Formula, Method, Remark, Estimated Tauc gap [eV]
amorphous Al82La10Y8 oxynitride with 44% N, ML-r2SCAN with HSE06's shift, a learned potential made the glass; this method failed a lab check, 4.37
amorphous Si0.43Y0.29Zr0.2B0.08O1.81, ML-r2SCAN with HSE06's shift, a learned potential made the glass; this method failed a lab check, 5.75
amorphous Ge0.18Sb0.29Se0.53, ML-r2SCAN with HSE06's shift, a learned potential made the glass; this method failed a lab check, 1.02
amorphous Ti85Si15 oxynitride with 41% N, ML-r2SCAN with HSE06's shift, a learned potential made the glass; this method failed a lab check, 3.09
amorphous Ta74Ba26 oxide, ML-r2SCAN with HSE06's shift, a learned potential made the glass; this method failed a lab check, 4.87
amorphous Ge0.18Te0.24Se0.58, ML-r2SCAN with HSE06's shift, a learned potential made the glass; this method failed a lab check, 1.23
amorphous B0.54Si0.42Bi0.04O1.71, ML-r2SCAN with HSE06's shift, a learned potential made the glass; this method failed a lab check, 6.35
amorphous As9S59Se32, ML-r2SCAN with HSE06's shift, a learned potential made the glass; this method failed a lab check, 1.93